crystal  symmetry  system  method  result
Cu  I41/amd  dilute Zn solute  ML-r2SCAN meta-GGA  ΔH_sol (elemental solute reference) -0.24 eV
La6Ac2O10NF  P2/m  -  ML-r2SCAN meta-GGA  high-frequency dielectric constant 4.35